an ML model of a dielectric-dependent hybrid + spin-orbit coupling gives KTaO3/AgNbO3, (001) orientation, at the in-plane lattice constant of Ba0.5Pb0.5Hf0.5Ti0.5O3 (remark: this method failed a lab check) a conduction band offset (AgNbO3 relative to KTaO3) of -0.67 eV.

ML-r2SCAN with HSE06 band edges gives a P substitutional on Si in full-Heusler Fe2TiSi (remark: further charges may be stable) a donor level (+/0) above E_v of 1.79 eV.

ML-r2SCAN+rVV10 predicts that amorphous 71.5SiO2–11.7Al2O3–16.8CaO (mol%) (remark: a learned potential made the glass) has a Young modulus of 73 GPa.

ML-r2SCAN with HSE06 band edges gives Ni on In's site in Ba2In5As5 (space group Pnma) (remark: further charges may be stable) an acceptor level (0/-) above E_v of 0.13 eV.

ML-r2SCAN meta-GGA gives LaSb3S6 (space group P2_1/m) an elastic shear modulus of 14.9 GPa.

ML-BEEF-vdW, on RPBE's structures predicts that the (10-17) face of Th2ZrN2 (thorium zirconium nitride) (space group R-3m) has a BEEF-vdW-computed energy of adsorption for CO of -2.52 eV.

ML-r2SCAN meta-GGA predicts that Zr3SnPtSe7 (space group C2/m) has an enthalpy of formation of -1.21 eV atom⁻¹.

an ML model of a learned potential gives amorphous 82TiO2–18SiO2 (mol%) a density ρ of 3.86 g/cm^3.

ML-r2SCAN with HSE06 band edges gives a native O interstitial in MnTi2O6 (manganese titanium oxide) (space group I4_1md) (in the growth regime where the defect forms most readily) (remark: further charges may be stable) a ΔH_f (E_F = E_VBM + E_g/2) of 3.41 eV.

ML-r2SCAN+rVV10 gives amorphous 71La2O3–29Ta2O5 (mol%) (remark: a learned potential made the glass) a density ρ of 6.91 g/cm^3.

ML-r2SCAN+rVV10 with HSE06 band edges gives Nb(110) on PbWO4(001) (scheelite structure) a barrier height Φ_Bn of 1.23 eV.

ML-HSE06 with spin-orbit coupling where it matters, averaged at 300 K, over all directions predicts that Na3Zr6AgPt2O12 (space group P-4m2) has a ⟨m_h*⟩ (HSE06) of 0.57 m0.